Machine-learning estimates for real and hypothetical materials (not first-principles results):

compound  functional  remark  mass density [g/cm^3]
amorphous Si83K17 oxide  ML-r²SCAN+rVV10  a learned potential made the glass  2.23
glassy B₁₄Hf₁₁S₂₆Se₄₉  ML-r²SCAN+rVV10  a learned potential made the glass  4.14
amorphous Zr80W20 oxide  ML-r²SCAN+rVV10  a learned potential made the glass  5.78
glassy Zr₀.₉₁Ti₀.₀₉O₂  ML-r²SCAN+rVV10  a learned potential made the glass  5.40
glassy Ag₂₀In₇Se₇₃  ML-r²SCAN+rVV10  a learned potential made the glass  5.64
glassy Mg₀.₇₂Hf₀.₂₈O₁.₂₈  ML-r²SCAN+rVV10  a learned potential made the glass  5.43
glassy Pb₀.₈₆Nb₀.₁₄O₁.₂₁  ML-r²SCAN+rVV10  a learned potential made the glass  7.69
melt-quenched amorphous Ca₁₀Co₈₅Si₅  ML-r²SCAN  a learned potential made the glass  7.22
amorphous Al63B31W6 oxide  ML-r²SCAN+rVV10  a learned potential made the glass  3.20
glassy Y₀.₅₄Si₀.₄₆O₁.₇₃  ML-r²SCAN+rVV10  a learned potential made the glass  4.06
glassy Zr₀.₆₁W₀.₂₇Al₀.₁₂O₂.₂₁  ML-r²SCAN+rVV10  a learned potential made the glass  5.59
glassy In₀.₃₉Sn₀.₃₂Mg₀.₂₁Hf₀.₀₈O₁.₅₉₅  ML-r²SCAN+rVV10  a learned potential made the glass  6.48
amorphous W50Si24Nb21La5 oxide  ML-r²SCAN+rVV10  a learned potential made the glass  4.48
amorphous P72Zn20B8  ML-r²SCAN  a learned potential made the glass  3.58
glassy Zn₀.₆₃Al₀.₃₇OxNy (N/(N+O) = 0.5)  ML-r²SCAN+rVV10  a learned potential made the glass  4.43
glassy Hf₀.₄₄Si₀.₄₁Zr₀.₁₅O₂  ML-r²SCAN+rVV10  a learned potential made the glass  5.76